At the ML-r2SCAN + SOC level, Ba6N2PCl3 in C2/m, #12 shows a valence-band spin splitting of 0.00 meV.